Approximate values: calculated results with some random noise added.

In the case of In for Si in plane 2 (site 1, with 4 Si as neighbours) at a contact of amorphous Ti0.33Si0.67 on Si, sample 2, the segregation energy from the bulk from approximate r2SCAN (Ansatz, unrelaxed) is -0.04 eV.
Going by approximate HSE06+SOC, the segregation energy from the bulk for P_Si at the a-Ti0.50(Si,Ge)0.50/Si0.5Ge0.5 contact (wide sample 4, layer 5, site 3, nearest neighbors: 4 Si) should be about -0.64 eV.
The approximate r2SCAN (VASP, relaxed, force limit: 0.01) number for the segregation energy from the bulk of B substituting for Ge in the amorphous Ti0.50(Si,Ge)0.50 contact film on Si0.5Ge0.5 (site 5 with 2 Ti, 2 Ge and 2 Si neighbors, wide sample 9) is 0.0 eV.
We report the approximate r2SCAN (Ansatz, unrelaxed) segregation energy from the bulk for a-Ti0.50Si0.50/Si contact sample #11 with Si-site C in the film (site #1, neighbors 6 × Ti, 2 × Si) as about -0.2 eV.
In the approximate r2SCAN (Ansatz, on VASP's structure) description of P_Si at the a-Co0.50Si0.50/Si contact (sample 1, plane 2, site 2, neighbours: 1 Co, 4 Si), the segregation energy from the bulk is -0.6 eV.
We consider the Ga dopant occupying Si site 1 in layer 3 of an amorphous Ti0.50(Si,Ge)0.50 contact to Si0.5Ge0.5 (3 Ge and 1 Si nearest neighbors, sample 4), for which the approximate HSE06+SOC segregation energy from the bulk is -0.54 eV.
